Calculated results with some random noise added

According to approximate HSE06, a selenium atom occupying a sulfur lattice site paired with hydrogen at an interstitial site in 2H-MoS2 (P63/mmc, No. 194) has a transition level above valence band (+1/0) of 1.28 eV.
At the approximate HSE06 level, an oxygen divacancy in B4 ZnO shows a transition level above valence band (+2/0) of 2.02 eV.
At the approximate HSE06 level, carbon on the silicon site paired with a fluorine atom occupying a carbon lattice site in 4H-SiC shows a transition level above valence band (-1/-3) of 3.28 eV.
At the approximate HSE06 level, a fluorine atom occupying an oxygen lattice site paired with an yttrium atom occupying a hafnium lattice site in hafnon (HfSiO4) (remark: the host may rearrange around F_O–Y_Hf(-2)) shows a transition level above valence band (0/-2) of 5.4 eV.
At the approximate HSE06 level, a lanthanum atom occupying an aluminum lattice site paired with hydrogen at an interstitial site in sapphire (Al2O3) shows a transition level above valence band (+1/-1) of 5.58 eV.
At the approximate r2SCAN level, boron hopping between interstitial positions in orthorhombic YF3 (Pnma, No. 62) (triply positive) shows a migration barrier (along [0 1 0]) of 1.17 eV.
According to approximate HSE06, a boron atom occupying a silicon lattice site paired with a nitrogen-site vacancy in β-Si3N4 has a transition level above valence band (+2/0) of 0.93 eV.
At the approximate HSE06 level, an aluminum atom occupying a zinc lattice site paired with a zinc-site vacancy in zinc-blende ZnTe shows a binding energy (positive if they attract) (Al_Zn(+1) + v_Zn(-2) → Al_Zn–v_Zn(-1)) of 0.78 eV.
At the approximate HSE06 level, a silicon atom occupying a germanium lattice site paired with an yttrium atom occupying a germanium lattice site in α-quartz GeO2 (remark: Si_Ge–Y_Ge can rearrange into a lower defect; the host may rearrange around Si_Ge–Y_Ge(+2); Y_Ge can rearrange into a lower defect; the host may rearrange around Y_Ge(+2); a lower state of Y_Ge(+2) may be missing) shows a binding energy (positive if they attract) (Si_Ge(0) + Y_Ge(+2) → Si_Ge–Y_Ge(+2)) of -0.27 eV.
At the approximate r2SCAN level, Sc migration by the vacancy mechanism in GaSb (F-43m) (zinc-blende, on Ga's site, paired with a vacancy of Ga, charge -3) shows a migration barrier (in all three dimensions) of 1.77 eV.
According to approximate r2SCAN, Ge migration by the vacancy mechanism in NiSi (Pnma) (orthorhombic, on Ni's site, paired with a vacancy of Ni) has a migration barrier (along [0 1 0]) of 2.17 eV.
At the approximate HSE06 level, N on O's site next to a vacancy of La in rhombohedral LaAlO3 (R-3c) shows a transition level above valence band (+1/-3) of 1.62 eV.
According to approximate HSE06, In on Sn's site next to In on Sn's site in rutile SnO2 (P42/mnm) has a transition level below conduction band (-1/-2) of 0.96 eV.
According to approximate r2SCAN, nitrogen hopping between interstitial positions in zinc-blende GaAs (F-43m, No. 216) (net charge 0, unpaired electrons: 1) has a migration barrier (in all three dimensions) of 1.42 eV.
At the approximate r2SCAN level, vacancy-assisted diffusion of substitutional gold on tantalum sites in bcc Ta (Im-3m, No. 229) shows a migration barrier (in all three dimensions) of 1.35 eV.
According to approximate HSE06, a germanium atom occupying an yttrium lattice site paired with an oxygen interstitial in bixbyite Y2O3 (remark: some electrons of Ge_Y(-3) may be the host's own) has a binding energy (positive if they attract) (Fermi level at the conduction band's bottom) of -1.09 eV.